Provenance: each value below was estimated by a machine-learned model emulating the named method, and none was calculated or measured. Some random noise has been added.

Based on estimated r2SCAN, the interfacial dopant segregation energy for Ba₀.₈La₀.₂O₁.₁ on Si(100) with a single N interstitial at the interface (remark: an idealized interface; a learned potential made the glass) is estimated at -3.07 eV.
[estimated r2SCAN] The bulk-to-interface transfer energy (dopant energy at the best interface site minus that in the semiconductor) for the Al interstitial at the SiGe(110) face beneath a layer of LaGe (remark: an idealized interface) is -2.9 eV.
We consider Sb occupying one Si site at an interface site in the Er/Si(100) stack (remark: an idealized interface), for which the estimated r2SCAN interfacial dopant segregation energy is -1.5 eV.
In estimated r2SCAN, the segregation energy (minimum dopant energy over interface sites minus its energy within the semiconductor) associated with the Ti₃Rh₅ (relaxed from COD 1523696)/SiGe(100) heterointerface hosting the Zn interstitial (remark: an idealized interface) is about -2.9 eV.
Q: What is the estimated r2SCAN dopant segregation energy for the Gd₅Si₃/Si(111) interface with Zn at a site normally held by Si (remark: an idealized interface)? A: -2.1 eV.
The estimated r2SCAN number for the minimum segregation energy (interface minus semiconductor interior, at the most favourable site) of the Ru_i defect at the VN (rock salt)/Si(111) interface (remark: an idealized interface) is -0.1 eV.
For an interstitial Zr atom at the buried interface of Ir₂Si-covered Ge(111) (remark: an idealized interface), the bulk-to-interface transfer energy (dopant energy at the best interface site minus that in the semiconductor) expected from estimated r2SCAN is -3.7 eV.
